{"compound": "AuGaSe₂", "space_group": "I4̄2m, No. 121", "method": "ML-r2SCAN+rVV10", "estimated bandgap [eV]": 1.58}
{"compound": "La₂Y₃GeSb₄Te₇", "space_group": "P4mm, No. 99", "method": "ML-r2SCAN+rVV10", "estimated bandgap [eV]": 0.00}
{"compound": "Y2MgAl", "space_group": "P63/mmc", "method": "ML-DFT-r2SCAN", "estimated bandgap [eV]": 0.00}
{"compound": "KLa₃TeSe₂", "space_group": "P4/nmm, No. 129", "method": "ML-DFT-PBEsol", "estimated bandgap [eV]": 0.00}
{"compound": "Pa₂CuNi₂Ge", "space_group": "C2/m, No. 12", "method": "ML-DFT-r2SCAN", "estimated bandgap [eV]": 0.00}
{"compound": "Na2MgInF8", "space_group": "P-1", "method": "ML-DFT-r2SCAN", "estimated bandgap [eV]": 1.00}
{"compound": "Zn₃FeMo₄O₁₂", "space_group": "C2, No. 5", "method": "ML-DFT-r2SCAN", "estimated bandgap [eV]": 0.32}
{"compound": "FeCu3Sb8", "space_group": "P2/m", "method": "ML-DFT-r2SCAN", "estimated bandgap [eV]": 0.00}
{"compound": "YAl₇Ag₅", "space_group": "I4/mcm, No. 140", "method": "ML-DFT-r2SCAN", "estimated bandgap [eV]": 0.00}
{"compound": "V₂Co₂PdPt", "space_group": "Pmc2₁, No. 26", "method": "ML-DFT-r2SCAN", "estimated bandgap [eV]": 0.00}
{"compound": "Cs₂RbBiTe₃", "space_group": "P2₁3, No. 198", "method": "ML-r2SCAN+rVV10", "estimated bandgap [eV]": 1.90}
{"compound": "Bi₂Te₃", "space_group": "P6₃/mmc, No. 194", "method": "ML-r2SCAN+rVV10", "estimated bandgap [eV]": 0.68}
{"compound": "Rh₁₃Cr₃", "space_group": "Amm2, No. 38", "method": "ML-DFT-r2SCAN", "estimated bandgap [eV]": 0.00}
{"compound": "LuAl3", "space_group": "Cmcm", "method": "ML-DFT-r2SCAN", "estimated bandgap [eV]": 0.00}
{"compound": "BaNbZn", "space_group": "P-62m", "method": "ML-DFT-r2SCAN", "estimated bandgap [eV]": 0.00}
{"compound": "PaTi4Ga7CoNi", "space_group": "F-43m", "method": "ML-DFT-r2SCAN", "estimated bandgap [eV]": 0.00}
{"compound": "Lu₄Si₂Te₅Se₅", "space_group": "P1̄, No. 2", "method": "ML-r2SCAN+rVV10", "estimated bandgap [eV]": 1.28}
{"compound": "La4Rh", "space_group": "Pm", "method": "ML-DFT-r2SCAN", "estimated bandgap [eV]": 0.00}
{"compound": "TiTe₂", "space_group": "R3̄m, No. 166", "method": "ML-r2SCAN+rVV10", "estimated bandgap [eV]": 0.00}
{"compound": "GdInSO₆", "space_group": "P312, No. 149", "method": "ML-DFT-r2SCAN", "estimated bandgap [eV]": 3.72}
{"compound": "Al₆Zn₈Ni₃Pd", "space_group": "C2/m, No. 12", "method": "ML-DFT-r2SCAN", "estimated bandgap [eV]": 0.00}
{"compound": "HgZnS₂", "space_group": "P3m1, No. 156", "method": "ML-r2SCAN+rVV10", "estimated bandgap [eV]": 0.79}
{"compound": "YMoGaC", "space_group": "P2₁/m, No. 11", "method": "ML-DFT-r2SCAN", "estimated bandgap [eV]": 0.00}
{"compound": "CsSc3Te5", "space_group": "C2/m", "method": "ML-TASK", "estimated bandgap [eV]": 1.10}
{"compound": "C₁₃H₁₅N₃O₂", "space_group": "P1, No. 1", "method": "ML-r2SCAN+rVV10", "estimated bandgap [eV]": 3.11}
{"compound": "Cu₂Pd₃Se₄", "space_group": "P2₁, No. 4", "method": "ML-DFT-r2SCAN", "estimated bandgap [eV]": 0.00}
{"compound": "Ti₄TeAs₃", "space_group": "P6₃/mmc, No. 194", "method": "ML-DFT-r2SCAN", "estimated bandgap [eV]": 0.00}
{"compound": "YSiBO₅", "space_group": "Ima2, No. 46", "method": "ML-r2SCAN+rVV10", "estimated bandgap [eV]": 5.75}
{"compound": "Sc₄Si₃Ir₂S₁₀", "space_group": "Pm, No. 6", "method": "ML-rev-vdW-DF2", "estimated bandgap [eV]": 0.21}
{"compound": "Pd₂CuAl₃", "space_group": "P4/mmm, No. 123", "method": "ML-DFT-r2SCAN", "estimated bandgap [eV]": 0.00}
{"compound": "Ga₂PtO₅", "space_group": "C2/c, No. 15", "method": "ML-DFT-r2SCAN", "estimated bandgap [eV]": 1.70}
{"compound": "Tb₆Cr₂Cu₃Ru₂", "space_group": "Pnma, No. 62", "method": "ML-DFT-r2SCAN", "remark": "4f levels left out", "estimated bandgap [eV]": 0.00}